Task: estimate the ML-HSE06 + SOC result for the CdS₁₋ₓSeₓ (x = 0.5625)/InₓAl₁₋ₓSb (x = 0.6875) heterojunction on a (001) In₀.₅₆₂₅Ga₀.₄₃₇₅Sb substrate (remark: this method failed a lab check).
Answer: valence band lineup (CdS₀.₄₃₇₅Se₀.₅₆₂₅ measured from In₀.₆₈₇₅Al₀.₃₁₂₅Sb) -1.26 eV

Q: What does ML-HSE06 + SOC give for the Si₁₋ₓGeₓ (x = 0.28125)/Si₁₋ₓGeₓ (x = 0.5) heterojunction on a (001) Si₀.₇₅Ge₀.₂₅ substrate (remark: this method failed a lab check)?
A: The valence band lineup (Si₀.₇₁₈₇₅Ge₀.₂₈₁₂₅ measured from Si₀.₅Ge₀.₅) is -0.22 eV.

Task: estimate the ML-HSE06 + SOC result for the MgSe/GaAs₁₋ₓSbₓ (x = 0.6875) heterojunction on a (110) MgSe substrate (remark: this method failed a lab check).
Answer: valence band lineup (MgSe measured from GaAs₀.₃₁₂₅Sb₀.₆₈₇₅) -2.39 eV

Task: estimate the ML-HSE06 + SOC result for the HgₓMg₁₋ₓS (x = 0.25)/Si₁₋ₓGeₓ (x = 0.53125) heterojunction on a (110) GaAs substrate (remark: this method failed a lab check).
Answer: valence band lineup (Hg₀.₂₅Mg₀.₇₅S measured from Si₀.₄₆₈₇₅Ge₀.₅₃₁₂₅) -1.99 eV